Machine-learning estimates, not calculations

compound & functional & remark & result \\
\hline
Ta(110) on YNbO$_4$(010) & estimated r2SCAN+rVV10 & this method failed a lab check: work of separation & work per unit area to separate the interface into two free surfaces 1.75 J/m² \\
HfMo$_2$(110) on ZrB$_{12}$(100) & estimated r2SCAN+rVV10 & - & work per unit area to separate the interface into two free surfaces 5.28 J/m² \\
CuAu$_3$(111) on K$_2$SO$_4$(100) & estimated r2SCAN+rVV10 & this method failed a lab check: work of separation & work per unit area to separate the interface into two free surfaces 0.3 J/m² \\
MnP-type IrSi(011) with a Pd(111) overlayer & estimated r2SCAN+rVV10 & this method has passed no lab check, and failed one on pairs that react & reversible work per unit area to separate the interface into two free surfaces 3.68 J/m² \\
Ru$_2$Si(001) on Sr$_2$Sn(100) & estimated r2SCAN+rVV10 & this method failed a lab check: work of separation & work per unit area to separate the interface into two free surfaces 1.78 J/m² \\
NdMg$_2$(111) on ZrW$_2$(110) & estimated r2SCAN+rVV10 & - & work per unit area to separate the interface into two free surfaces 3.22 J/m² \\
P42/mnm V8N(110) on Fm-3m Cu(110) & estimated r2SCAN+rVV10 & - & work per unit area to separate the interface into two free surfaces 3.87 J/m² \\
Pm-3m PrB6(111) on P21/m ZrS3(001) & estimated r2SCAN+rVV10 & this method failed a lab check: work of separation & work per unit area to separate the interface into two free surfaces 0.56 J/m² \\
Fm-3m YP(100) on R-3m Al4C3(0001) & estimated r2SCAN+rVV10 & this method failed a lab check: work of separation & work per unit area to separate the interface into two free surfaces 0.86 J/m² \\
Nb$_5$Se$_4$(100) on MoSi$_2$(101) & estimated r2SCAN+rVV10 & - & work per unit area to separate the interface into two free surfaces 1.11 J/m² \\
rock salt-type VN(001) with a Na(110) overlayer & estimated r2SCAN+rVV10 & this method has passed no lab check, and failed one on pairs that react & reversible work per unit area to separate the interface into two free surfaces 0.91 J/m² \\
SrGa$_4$(101) on LaPd$_3$(110) & estimated r2SCAN+rVV10 & - & work per unit area to separate the interface into two free surfaces 2.88 J/m² \\
LaMg(100) on BP(100) & estimated r2SCAN+rVV10 & this method failed a lab check: work of separation & work per unit area to separate the interface into two free surfaces 3.15 J/m² \\
Lu(10$\bar{1}$1) on CuSe$_2$(001) & estimated r2SCAN+rVV10 & - & work per unit area to separate the interface into two free surfaces 4.09 J/m² \\
Ti$_5$Si$_3$(0001) on TiW(111) [bcc (111)] & estimated r2SCAN+rVV10 & - & work per unit area to separate the interface into two free surfaces 5.02 J/m² \\
V$_3$Si(100) on ThTe(110) & estimated r2SCAN+rVV10 & - & work per unit area to separate the interface into two free surfaces 2.41 J/m² \\
TaAs(101) on GdVO$_4$(100) & estimated r2SCAN+rVV10 & this method failed a lab check: work of separation & work per unit area to separate the interface into two free surfaces 1.36 J/m² \\
NbAs(001) on Pd$_2$B(010) & estimated r2SCAN+rVV10 & - & work per unit area to separate the interface into two free surfaces 3.36 J/m² \\
BeSe(110) on cubic HfO$_2$(110) & estimated r2SCAN+rVV10 & - & work per unit area to separate the interface into two free surfaces 1.82 J/m² \\
P42/mnm SnO2(110) on Pn-3m Ag2O(100) & estimated r2SCAN+rVV10 & - & work per unit area to separate the interface into two free surfaces 1.16 J/m² \\
olivine-type BeAl$_2$O$_4$(100) with a Cd(0001) overlayer & estimated r2SCAN+rVV10 & this method failed a lab check: a work of adhesion's change between two substrates & reversible work per unit area to separate the interface into two free surfaces 1.07 J/m² \\
Cr$_2$AlC(0001) on TiO$_2$(101) (I4$_1$/amd) & estimated r2SCAN+rVV10 & this method failed a lab check: work of separation & work per unit area to separate the interface into two free surfaces 2.28 J/m² \\
R-3m Ti8C5(0001) on Fm-3m Ni(111) & estimated r2SCAN+rVV10 & - & work per unit area to separate the interface into two free surfaces 5.19 J/m² \\
Cu$_{15}$Si$_4$(100) on RbBr(100) & estimated r2SCAN+rVV10 & this method failed a lab check: work of separation & work per unit area to separate the interface into two free surfaces 0.45 J/m² \\